{"compound": "hexagonal MgNiO6Pr2", "space_group": "P63mc", "method": "ML-PBE0", "static dielectric constant": 20}
{"compound": "triclinic Co2Mn4O16P2Sr", "space_group": "P-1", "method": "ML-r2SCAN+U and HSE06", "static dielectric constant": 12}
{"compound": "monoclinic NbO6TiV", "space_group": "Pc", "method": "ML-r2SCANh", "static dielectric constant": 63}
{"compound": "orthorhombic CaRa3S4", "space_group": "Cmmm", "method": "ML-r2SCAN and r2SCAN+rVV10", "static dielectric constant": 15}
{"compound": "CaYAl3O7", "space_group": "Cmm2", "method": "ML-r²SCAN", "static dielectric constant": 12}
{"compound": "hexagonal BiCFO3", "space_group": "P-62c", "method": "ML-r²SCAN", "static dielectric constant": 34}
{"compound": "rhombohedral LaLuO3", "space_group": "R-3", "method": "ML-r2SCAN and HSE06", "static dielectric constant": 19}
{"compound": "rhombohedral N2SrTi", "space_group": "R-3m", "method": "ML-r²SCAN", "static dielectric constant": 204}
{"compound": "monoclinic Ba2NiO3", "space_group": "C2/c", "method": "ML-r2SCAN0", "static dielectric constant": 16}
{"compound": "triclinic Ca2HfMg2N4", "space_group": "P-1", "method": "ML-r2SCANh", "static dielectric constant": 15}
{"compound": "monoclinic Cs2O4Pt3", "space_group": "Cm", "method": "ML-r2SCAN and r2SCAN+rVV10", "static dielectric constant": 9}
{"compound": "In2AlO4", "space_group": "C2/m", "method": "ML-HSE06", "static dielectric constant": 13}
{"compound": "monoclinic Ag2Br3HgI", "space_group": "P21/c", "method": "ML-r2SCAN and r2SCAN+rVV10", "static dielectric constant": 10}
{"compound": "orthorhombic B2BiCaGaO7", "space_group": "Cmm2", "method": "ML-r²SCAN", "static dielectric constant": 21}
{"compound": "monoclinic iron(III) titanate (Fe2TiO5)", "space_group": "P21", "method": "ML-r²SCAN", "static dielectric constant": 27}
{"compound": "tetragonal Ag2AuGe2P6Si3", "space_group": "I-42m", "method": "ML-HSE06", "static dielectric constant": 15}